Calculated results with some random noise added

Q: What does approximate HSE06 give for Zr on In's site next to a vacancy of In in bixbyite In2O3 (remark: Zr_In–v_In(+2) can rearrange into a lower defect; the host may rearrange around Zr_In–v_In(+2); v_In(+2) can rearrange into a lower defect; the host may rearrange around v_In(+2))?
A: The binding energy evaluated at the host's own trapped hole's level is -0.3 eV.

Q: What does approximate r²SCAN give for interstitial vanadium diffusion in AlAs (q = 0, unpaired electrons: 5)?
A: The ΔE_m for 3D migration is 0.95 eV.

Task: estimate the approximate HSE06 result for a nearest-neighbor pair of a F_i interstitial and fluorine in place of one nitrogen atom in wurtzite GaN (remark: F_i can rearrange into a lower defect).
Answer: binding energy (positive if they attract) (F_N(+2) + F_i(-1) → F_N–F_i(+1)) 2.73 eV

Task: estimate the approximate HSE06 result for a single F atom replacing O adjacent to F on the O sublattice in bixbyite Y2O3.
Answer: ε(+2/0) referenced to the valence band edge 4.57 eV

Task: estimate the approximate HSE06 result for S substituting for O next to Ti on the Hf sublattice in monoclinic HfO2 (remark: S_O–Ti_Hf(+6) may not be converged; the host may rearrange around S_O–Ti_Hf(+6)).
Answer: ε(+6/+4) above the valence band maximum 1.29 eV

Q: What does approximate HSE06 give for the O-on-As substitution directly beside one Cu atom in place of a host Ga atom in zinc-blende GaAs (F-43m) (remark: the host may rearrange around O_As(-1))?
A: The binding energy (Fermi level at the conduction band's bottom) is 0.82 eV.

Q: What does approximate HSE06 give for Au on Si's site next to interstitial Li in Si-I?
A: The location of ε(-1/-2) above the valence band edge is 0.84 eV.

Task: estimate the approximate r2SCAN result for Au_int in charge state -1 in SiO2 (α-quartz).
Answer: activation energy for migration (along [0 0 1]) 0.53 eV

Task: estimate the approximate r2SCAN result for Co migration by the interstitial mechanism in Al2O3 (C2/m) (θ-phase, charge 0, unpaired electrons: 1).
Answer: long-range migration barrier (along [0 1 0]) 0.27 eV

Q: What does approximate HSE06 give for the nearest-neighbour configuration of the Se vacancy and a single N atom replacing Se in zinc-blende ZnSe?
A: The defect-pair binding energy for N_Se(-1) + v_Se(+2) → N_Se–v_Se(+1) is 0.79 eV.

Task: estimate the approximate HSE06 result for a complex of Na replacing a Mg atom and Na in place of one Mg atom in rock-salt MgO.
Answer: ε(0/-1) referenced to the valence band edge 0.25 eV

Task: estimate the approximate HSE06 result for Hf migration by the interstitial mechanism in YF3 (Pnma) (orthorhombic, charge +4) (remark: The lowest form's or the saddle's largest moves, in the smaller cell and then in HSE06, add up to over 0.8 Å, so HSE06's value is less sure).
Answer: kinetic barrier to long-range diffusion (along [0 1 0]) 1.58 eV

Q: What does approximate HSE06 give for a single Ga atom replacing Zn in the first coordination shell of N occupying one O site in crystalline InGaZnO4, with Ga and Zn ordered in rows?
A: The energy lowering upon pairing, Ga_Zn(+1) + N_O(0) → Ga_Zn–N_O(+1) is 0.53 eV.

Q: What does approximate HSE06 give for Na on Zn's site next to interstitial H in cubic ZnS?
A: The complex binding energy, Na_Zn(-1) + H_i(-1) → Na_Zn–H_i(-2) is -0.09 eV.

Task: estimate the approximate r2SCAN result for Mg(i)(+2) in InGaAs2 (ordered zinc-blende).
Answer: long-range migration barrier (within the (0 0 1) plane) 0.52 eV

Q: What does approximate HSE06 give for the Hf_Si substitutional defect as a nearest neighbour of a single Si atom replacing N in β-Si3N4?
A: The -1/-2 thermodynamic level (from VBM) is 4.68 eV.

Task: estimate the approximate HSE06 result for C on N's site next to a vacancy of O in Si2N2O (Cmc21).
Answer: stabilization energy of the pair in C_N(0) + v_O(+1) → C_N–v_O(+1) 1.06 eV

Q: What does approximate HSE06 give for substitutional Al on the Sc site as a nearest neighbour of N occupying one O site in cubic Sc2O3 (Ia-3) (remark: Al_Sc–N_O(+5) can rearrange into a lower defect; the host may rearrange around Al_Sc–N_O(+5))?
A: The energy gain upon Al_Sc(+1) + N_O(+4) → Al_Sc–N_O(+5) is 0.8 eV.

Q: What does approximate HSE06 give for the S-on-O substitution immediately neighbouring one Sn atom in place of a host Zn atom in wurtzite ZnO?
A: The binding energy with pair and constituents neutral is 0.54 eV.

Task: estimate the approximate HSE06 result for a nearest-neighbor pair of W on the Hf site and Mg replacing a Hf atom in HfZrO4 (Pc) (an ordered alloy) (remark: the host may rearrange around Mg_Hf–W_Hf(+3); the host may rearrange around Mg_Hf(+1); a lower state of Mg_Hf(+1) may be missing).
Answer: binding energy when E_F lies at the host's own trapped hole's level 0.21 eV

Q: What does approximate HSE06 give for substitutional Si on the C site directly beside Al occupying one Si site in 4H-SiC (remark: Al_Si–Si_C(+4) may not be converged)?
A: The ε(+4/+1) referenced to the valence band edge is -0.07 eV.

Q: What does approximate HSE06 give for diffusing Pd interstitials carrying total charge 0 in quartz-type GeO2?
A: The activation energy for migration (along [0 0 1]) is 0.09 eV.

Q: What does approximate HSE06 give for N on O's site next to a vacancy of O in zircon, ZrSiO4 (remark: N_O–v_O(+1) has rearranged away from the named sites)?
A: The CBM-referenced depth of ε(+1/-1) is 2.05 eV.

Q: What does approximate HSE06 give for Cd on the In site paired with a P atom occupying an In site in zinc-blende InP?
A: The binding energy (positive if they attract) (Cd_In(-1) + P_In(+2) → Cd_In–P_In(+1)) is 0.69 eV.